Values estimated by a neural network (not first-principles results):

[ML-r2SCAN meta-GGA] NaMgSr2Al2 (space group P-3m1), (10-11) surface: electron work function = 2.5 eV
[ML-GGA-PBEsol] Y3Si8Os18C3 (space group #57): bulk resistivity at room temperature = 131 micro-ohm cm
[ML-r2SCAN+rVV10] La3BeCrS7 (space group #173), temperature: 300: directionally averaged lattice thermal conductivity κl at 300 K for a monoisotopic composition (Peierls–Boltzmann equation, r2SCAN) = 2.6 W/(m·K)
[an ML model of a dielectric-dependent hybrid+SOC] LaScO3/PbTiO3 on NdScO3(001) (remark: this method failed a lab check): ΔEv (first layer relative to the second layer) = -1.1 eV
[ML-r2SCAN meta-GGA] CoSi5 (space group #140), (112)-oriented surface: γ_surf = 1.1 J/m2
[ML-r2SCAN meta-GGA] Ca8AlV2Ni2Au2 (space group C2/m): plasma frequency = 1.7 eV
[ML-r2SCAN meta-GGA] Os3Ir in contact with a-Al2O3 (remark: a learned potential made the glass): rigid work of separation = 1.7 J/m2
[ML-HSE06 hybrid DFT] MoSeS (space group #160), interstitial H (H_{i}) (remark: further charges may be stable): (+1/0) donor level above the valence band = 1.0 eV
[ML-r2SCAN+rVV10] lead telluride (111) on titanium carbide (100), lattice match 2 (remark: this method failed a lab check): work of separation per unit area = 0.5 J/m2
[ML-r2SCAN meta-GGA] Sr in an hcp Co matrix (T = 900 K): grain boundary segregation free energy = -1.8 eV
[ML-r2SCAN+rVV10 with HSE06 band edges] aluminum phosphide (100)/copper indium diselenide (110) heterojunction, lattice match 2: ΔEv (film relative to the substrate) = -0.7 eV
[ML-r2SCAN meta-GGA] Ba2SrOs3O12 (space group R-3m): direction-averaged coefficient of linear thermal expansion (CLTE) at 300 K = 9 ×10⁻⁶ K⁻¹
[ML-r2SCAN meta-GGA] Mg7CrMo16O32 (space group #150): K0 = 169 GPa
[ML-r2SCAN meta-GGA] Sc2PtSi6 (space group #65): plasma frequency = 4.5 eV
[ML-r2SCAN meta-GGA] Y2Ni2Ga (space group #71), (001)-oriented surface: electron work function = 2.4 eV
[ML-HSE06+SOC] InxGa1−xAs (x = 0.75)/indium phosphide heterostructure on In0.75Ga0.25As(001) (remark: this method failed a lab check): ΔEv (first layer relative to the second layer) = 0.4 eV
[an ML model of the study of adsorption in HSE06 (starting from r2SCAN's structures)] TiIr2 (space group #65), (110)-oriented surface: O adsorption energy (HSE06) = -0.9 eV
[an ML model of a dielectric-dependent hybrid+SOC] barium titanate/sodium antimonate heterostructure on SrTiO3(001) (remark: this method failed a lab check): ΔEv (first layer relative to the second layer) = 1.1 eV
[ML-r2SCAN+rVV10] K2PdSe2 (space group #72): effective hole mass = 1.8 m0
[ML-r2SCAN+rVV10] CsSrTl5GaBr9 (space group #15): CBM effective mass = 0.6 m0
[ML-r2SCAN+rVV10] magnesium tungstate (010) with a palladium(111) overlayer (remark: this method failed a lab check): interface separation energy = 0.8 J/m2
[ML-r2SCAN+rVV10] glassy Sn0.35B0.29In0.24La0.12O1.68 (remark: a learned potential made the glass): formation energy = -2.2 eV/atom
[ML-r2SCAN+rVV10] GeS4 (space group #70): effective hole mass = 1.5 m0
[ML-r2SCAN meta-GGA] KNaCaMgZn4F14 (space group Imma): effective hole mass = 2.8 m0